| Crystal | Symmetry | Theory | Estimated electronic band gap Eg with SOC included [eV] |
|---|---|---|---|
| RbTlInRhF10 | P-1 | ML-hybrid DFT (HSE06) | 2.75 |